ML estimates for possibly hypothetical materials.

Q: What does ML-r2SCAN+rVV10 give for As4 S7 Sn1 (P2_1/m, No. 11) (remark: without LO-TO splitting)?
A: The maximum zone-center phonon frequency (no LO-TO splitting) is 371 cm^-1.

Task: estimate the ML-r2SCAN+U+rVV10 result for SrAs2Cl8F4 (P-1) (remark: without LO-TO splitting).
Answer: maximum zone-center phonon frequency (no LO-TO splitting) 602 cm^-1

Task: estimate the ML-r²SCAN result for Na4CaPd (Cmcm) (remark: without LO-TO splitting).
Answer: maximum zone-center phonon frequency (no LO-TO splitting) 216 cm^-1

Q: What does ML-r2SCAN+U give for Ni1 O4 V1 (C2/c, No. 15) (remark: without LO-TO splitting)?
A: The maximum zone-center phonon frequency (no LO-TO splitting) is 903 cm^-1.

Q: What does ML-r2SCAN+rVV10 give for ordered ZnSe0.75S0.25 (P-43m, No. 215) (remark: without LO-TO splitting)?
A: The maximum zone-center phonon frequency (no LO-TO splitting) is 288 cm^-1.

Q: What does ML-r²SCAN give for Ba2Sr3Ge4 (P21/c) (remark: without LO-TO splitting)?
A: The maximum zone-center phonon frequency (no LO-TO splitting) is 201 cm^-1.

Q: What does ML-r²SCAN give for ordered SnZr0.5Ti0.5O3 (Cm, No. 8) (remark: without LO-TO splitting)?
A: The maximum zone-center phonon frequency (no LO-TO splitting) is 746 cm^-1.

Task: estimate the ML-r²SCAN result for Hf1 O6 Sr2 Th1 (P2_1/c, No. 14) (remark: without LO-TO splitting).
Answer: maximum zone-center phonon frequency (no LO-TO splitting) 735 cm^-1